Estimates from a network trained on simulations for possibly hypothetical materials.

Task: estimate the ML-r2SCAN+rVV10 result for La4PTe3 [I4/mmm].
Answer: predicted band gap in the presence of spin-orbit coupling 0.00 eV

Task: estimate the ML-r2SCAN+rVV10 result for InNi₃Sb₃W₂ [P4/mmm].
Answer: min. plasma freq. 2.24 eV

Task: estimate the ML-r²SCAN result for C₂GaLu₄Sn [P-6m2].
Answer: figure of merit ρλ along the optimal transport axis 14.9 ×10⁻¹⁶ Ω m²

Q: What does ML-r2SCAN+U give for Co₂NiO₆P [R3]?
A: The me* along c is 11.0 mₑ.

Task: estimate the ML-HSE06 result for CeF₆Mg [R-3].
Answer: predicted band gap in the presence of spin-orbit coupling 5.13 eV

Q: What does ML-HSE06 give for BiCdCl₆Cs₂ [R3]?
A: The predicted band gap in the presence of spin-orbit coupling is 1.08 eV.

Q: What does ML-DD-r2SCANH with spin-orbit coupling give for BiNaSeSr₂ [P6₃/mmc]?
A: The smallest vertical gap relative to the band gap Eg, both from DD-r2SCANH is 0.131 eV.

Q: What does ML-r2SCAN+rVV10 give for I₃IrSe₆ [R-3c]?
A: The E_form (SOC) is -0.12 eV atom⁻¹.

Q: What does ML-r²SCAN give for Al₂Pd₆Te [C2/m]?
A: The real permittivity ε′ at 633 nm is -5.5.

Task: estimate the ML-r²SCAN result for GaNiRh [Cm].
Answer: interband imaginary permittivity ε″ at 5 eV 7.24

Q: What does ML-r2SCAN+rVV10 give for rhombohedral LaCuO₂ (11-20) on a Chevrel-phase Mo₃Te₄ (01-12) substrate?
A: The minimum interfacial distance is 2.38 Å.

Task: estimate the ML-r2SCAN+rVV10 result for strontium phosphide [P-3m1].
Answer: bulk modulus (K) 35 GPa